Surrogate-model predictions

## Fm-3m Ir(111) on Pnnm Zr2Se(010)
ML-estimated r2SCAN+rVV10 results
W_sep: 4.6 J m⁻²

## Hf(0001) on SnO2(110) (rutile structure)
ML-estimated r2SCAN+rVV10 results
remark: this method failed a lab check: a work of adhesion's change between two substrates
W_sep: 4.7 J m⁻²

## Zr(0001) on TaC(110) (rock salt structure)
ML-estimated r2SCAN+rVV10 results
remark: this method has passed no lab check, and failed one on pairs that react
W_sep: 5.4 J m⁻²

## TiSi₂(001) (Cmcm)/yellow TlI(111)
ML-estimated r2SCAN+rVV10 results
remark: this method failed a lab check: work of separation
W_sep: 0.5 J m⁻²

## rhombohedral B₆As(101̄1)/monoclinic SrBiO₃(010)
ML-estimated r2SCAN+rVV10 results
W_sep: 3.4 J m⁻²

## Cmcm YSi(111) on Fm-3m Cu(111)
ML-estimated r2SCAN+rVV10 results
W_sep: 2.5 J m⁻²

## orthorhombic perovskite SrNbO₃(101)/body-centered cubic W(110)
ML-estimated r2SCAN+rVV10 results
W_sep: 2.9 J m⁻²

## β-Ta₂N(101̄0)/orthorhombic YAlO₃(001)
ML-estimated r2SCAN+rVV10 results
remark: this method failed a lab check: work of separation
W_sep: 2 J m⁻²

## P21/m Ta2Se3(10-1) on P-31c Ti3O(10-10)
ML-estimated r2SCAN+rVV10 results
W_sep: 1.8 J m⁻²

## Fm-3m NdSe(100) on Fddd TiSi2(010)
ML-estimated r2SCAN+rVV10 results
W_sep: 1.6 J m⁻²

## P63/mmc Mo2GaC(0001) on R-3m KErTe2(10-14)
ML-estimated r2SCAN+rVV10 results
remark: this method failed a lab check: work of separation
W_sep: 1.8 J m⁻²

## face-centered cubic Th(111)/cubic PtSn₂(111)
ML-estimated r2SCAN+rVV10 results
W_sep: 2.2 J m⁻²